ML-DFT (r2SCAN) predicts that Y2Hf3AlZn (No. 156) has an imaginary dielectric function ε2 (interband only) at 1.5 eV of 26.5.

ML-DFT (r2SCAN) predicts that Sc3Ca3TiGa8 (R-3m) has an imaginary dielectric function ε2 (interband only) at 1.5 eV of 24.4.

ML-DFT (r2SCAN) predicts that PdSi9Cr2 (P4/mmm) has an imaginary dielectric function ε2 (interband only) at 1.5 eV of 22.0.

ML-DFT (r2SCAN) gives Tb2Pt4ZrAs3 (P-4m2) an imaginary dielectric function ε2 (interband only) at 1.5 eV of 16.1.

ML-DFT (r2SCAN) gives BaNi2SbP (I4mm) an imaginary dielectric function ε2 (interband only) at 1.5 eV of 10.1.

ML-DFT (r2SCAN) predicts that Cu3Pd4P3 (Pnma) has an imaginary dielectric function ε2 (interband only) at 1.5 eV of 21.1.

ML-DFT (r2SCAN) predicts that Y2Zn4Sn12Rh (No. 162) has an imaginary dielectric function ε2 (interband only) at 1.5 eV of 43.8.

ML-DFT (r2SCAN) gives CuSc5P (No. 123) an imaginary dielectric function ε2 (interband only) at 1.5 eV of 21.3.

ML-DFT (r2SCAN) gives RhAgSn4 (No. 140) an imaginary dielectric function ε2 (interband only) at 1.5 eV of 39.8.

ML-DFT (r2SCAN) gives Mg5Sc5AlIn8Ir (No. 123) an imaginary dielectric function ε2 (interband only) at 1.5 eV of 28.5.

ML-DFT (r2SCAN) gives Ti2Hf2Ru (No. 139) an imaginary dielectric function ε2 (interband only) at 1.5 eV of 24.8.

ML-DFT (r2SCAN) gives Sc4ZnGa3PdPt4O3 (No. 107) an imaginary dielectric function ε2 (interband only) at 1.5 eV of 15.5.

ML-DFT (r2SCAN) predicts that TaNi7As2 (No. 139) has an imaginary dielectric function ε2 (interband only) at 1.5 eV of 37.9.

ML-DFT (r2SCAN) gives Eu4Zn2Ni15As3 (No. 10) an imaginary dielectric function ε2 (interband only) at 1.5 eV of 25.8.

ML-DFT (r2SCAN) predicts that Fe2Ni5Zn (No. 12) has an imaginary dielectric function ε2 (interband only) at 1.5 eV of 30.2.

ML-DFT (r2SCAN) predicts that Cr6BiTe3Se2 (No. 12) has an imaginary dielectric function ε2 (interband only) at 1.5 eV of 11.5.

ML-DFT (r2SCAN) gives Mg6ZnIn (No. 123) an imaginary dielectric function ε2 (interband only) at 1.5 eV of 29.6.

ML-DFT (r2SCAN) gives PdGeS (No. 29) an imaginary dielectric function ε2 (interband only) at 1.5 eV of 21.3.

ML-DFT (r2SCAN) predicts that Ba2La2Zn4InGe6 (No. 38) has an imaginary dielectric function ε2 (interband only) at 1.5 eV of 22.6.

ML-r2SCAN+rVV10 gives ScSn3Bi5 (No. 6) an imaginary dielectric function ε2 (interband only) at 1.5 eV of 47.6.

ML-DFT (r2SCAN) predicts that La3Co4 (No. 71) has an imaginary dielectric function ε2 (interband only) at 1.5 eV of 29.6.

ML-DFT (r2SCAN) predicts that BaRh4In6 (I-42m) has an imaginary dielectric function ε2 (interband only) at 1.5 eV of 20.9.

ML-DFT (r2SCAN) gives Fe2CoPdO (No. 11) an imaginary dielectric function ε2 (interband only) at 1.5 eV of 22.8.

ML-DFT (r2SCAN) gives PtPd2Ag (No. 123) an imaginary dielectric function ε2 (interband only) at 1.5 eV of 24.6.

ML-DFT (r2SCAN) gives Ta8Si7SnPRu7 (No. 1) an imaginary dielectric function ε2 (interband only) at 1.5 eV of 25.5.

ML-DFT (r2SCAN) predicts that Ta3Nb2Al3Zn5Cu2 (No. 51) has an imaginary dielectric function ε2 (interband only) at 1.5 eV of 26.7.

ML-DFT (r2SCAN) gives CaCu9Zn4 (No. 140) an imaginary dielectric function ε2 (interband only) at 1.5 eV of 15.3.

ML-DFT (r2SCAN) gives Sr2MgCu2Sn (No. 72) an imaginary dielectric function ε2 (interband only) at 1.5 eV of 20.3.

ML-DFT (r2SCAN) predicts that Y4Cu3Sb (No. 25) has an imaginary dielectric function ε2 (interband only) at 1.5 eV of 18.4.

ML-DFT (r2SCAN) gives Ta14AuTe2 (No. 148) an imaginary dielectric function ε2 (interband only) at 1.5 eV of 32.7.

ML-DFT (r2SCAN) gives Mn4AlSnBi3 (No. 8) an imaginary dielectric function ε2 (interband only) at 1.5 eV of 29.0.

ML-DFT (r2SCAN) predicts that Mg3NbPt15W (No. 223) has an imaginary dielectric function ε2 (interband only) at 1.5 eV of 42.6.